Estimated by a model fitted to DFT

zinc-blende ZnSe, interstitial Hf, q = +2 by ML-r2SCAN => migration barrier 1.39 eV
HfO2 (space group Pca21), W on Hf's site next to interstitial O by ML-HSE06 => binding energy of the complex formed via W_Hf(0) + O_i(-2) → W_Hf–O_i(-2) 0.17 eV
α-Al2O3 (space group R-3c), complex of the Sn_Al substitutional defect and an interstitial C atom at nearest-neighbour separation by ML-predicted HSE06 (remark: shallow levels aren't counted) => (+3/+2) level measured from the valence band maximum 2.02 eV
4H-SiC (space group P63mc), nearest-neighbour configuration of Ge at a site normally held by C and an interstitial C atom by ML-estimated HSE06 (remark: shallow levels aren't counted) => 0/-1 level relative to the VBM 2.66 eV
wurtzite GaN (space group P63mc), Hf_Ga-V_N pair by ML-HSE06 (remark: shallow levels aren't counted) => +1/0 charge-state transition energy above the VBM 2.41 eV
diamond cubic Si (space group Fd-3m), interstitial Cu immediately neighbouring one Li atom in an interstitial position by ML-estimated HSE06 (remark: shallow levels aren't counted) => ε(+1/0) − E_V 0.93 eV
β-Ga2O3 (space group C2/m), Ti on Ga's site next to interstitial Ga by estimated HSE06 => binding energy of the pair in charge state +1 0.29 eV
bixbyite In2O3, substitutional N on the O site directly beside the Cl-on-O substitution by ML-estimated HSE06 (remark: shallow levels aren't counted) => transition level below conduction band (+3/+2) 1.59 eV
wurtzite BeO, O-site P with an adjacent O vacancy in the +3 charge state by ML-r2SCAN => kinetic barrier to long-range diffusion 2.85 eV
CdTe (space group F-43m), diffusing P interstitials carrying total charge 0, zinc-blende by ML-predicted HSE06 => migration barrier 0.71 eV
bulk 2H-WSe2, B_W-Zn_W pair by ML-predicted HSE06 (remark: shallow levels aren't counted) => -1/-2 level relative to the VBM 0.71 eV
InGaZnO4 (space group P2/m), Be substituting for In with a single Ta atom replacing Ga as its nearest neighbour, an ordered alloy by ML-predicted HSE06 => fixed-charge binding energy (q = +2) 0.24 eV
C (space group Fd-3m), Zn(C) diffusing via V(C) in charge state 0, diamond-cubic by ML-predicted r2SCAN => activation energy for migration 8.59 eV
monoclinic ZrO2, Na_Zr-Nb_Zr pair by ML-estimated HSE06 => pair binding energy for a Fermi level at the host's own trapped hole's level 0.01 eV
β-Si3N4, complex of Mg at a Si site and Sn in place of one Si atom by ML-estimated HSE06 (remark: shallow levels aren't counted) => -2/-4 level relative to the VBM 4.94 eV
Hf0.5Zr0.5O2 in hafnia's polar orthorhombic form, with Hf and Zr in alternate (001) planes, W substituting for Zr paired with the O vacancy by ML-predicted HSE06 (remark: shallow levels aren't counted) => CBM-referenced depth of ε(+1/0) 1.75 eV
MgO (space group Fm-3m), interstitial F next to the Mn_Mg substitutional defect by ML-predicted HSE06 (remark: shallow levels aren't counted) => 0/-1 level relative to the VBM 3.18 eV
wurtzite AlN, complex of Si on the N site and an extra, interstitial N atom by ML-predicted HSE06 => binding energy (positive if they attract) (between neutral defects) 2.57 eV
quartz (SiO2) (space group P3221), substitutional tellurium on the oxygen sublattice paired with an oxygen atom at an interstitial site by ML-estimated HSE06 (remark: shallow levels aren't counted) => thermodynamic charge transition level (-1/-2) from the valence band 5.27 eV
2H-MoS2, Cl_S substitution paired with antimony at a molybdenum site by ML-predicted HSE06 (remark: shallow levels aren't counted) => E(0/-1) − E_VBM 1.35 eV
fluorite CaF2, +2 state of Pd(i) by ML-r2SCAN => migration barrier 2.14 eV